Neural-network predictions for real and hypothetical materials.

ML-r²SCAN predicts that ZnIrF6 [C2] (remark: without LO-TO splitting) has a top zone-centre optical mode of 633 cm^-1. ML-r²SCAN gives Co4Ti3IrO12 [P4/m] (remark: without LO-TO splitting) a top zone-centre optical mode of 744 cm^-1. ML-r²SCAN gives Ba8H24PdPt3 [Fm-3m, #225] (remark: without LO-TO splitting) a top zone-centre optical mode of 1930 cm^-1. ML-r2SCAN+rVV10 gives IF6 [P-1, #2] (remark: without LO-TO splitting) a top zone-centre optical mode of 679 cm^-1. ML-r²SCAN predicts that ordered Ba2In2Te2.5S2.5 [P-62m, #189] (remark: without LO-TO splitting) has a top zone-centre optical mode of 362 cm^-1. ML-r²SCAN predicts that Mg6ZrS8 [Fm-3m] (remark: without LO-TO splitting) has a top zone-centre optical mode of 368 cm^-1. ML-r2SCANh predicts that Tl2Sr3Ge3O12 [Ia-3d, #230] (remark: without LO-TO splitting) has a top zone-centre optical mode of 782 cm^-1. ML-r2SCAN+rVV10 predicts that LaMgP4 [Ccc2] (remark: without LO-TO splitting) has a top zone-centre optical mode of 464 cm^-1. ML-r²SCAN predicts that Li2CdB6O11 [C2/c] (remark: without LO-TO splitting) has a top zone-centre optical mode of 1509 cm^-1. ML-r²SCAN gives ordered Na0.5Li0.5In3P2S2 [R-3m, #166] (remark: without LO-TO splitting) a top zone-centre optical mode of 371 cm^-1. ML-r2SCAN+rVV10 predicts that C12H8MnN10 [P-1] (remark: without LO-TO splitting) has a top zone-centre optical mode of 3214 cm^-1. ML-r2SCAN+U predicts that the scandium tungsten oxide Sc3WO6 [Ibca, #73] (remark: without LO-TO splitting) has a top zone-centre optical mode of 678 cm^-1.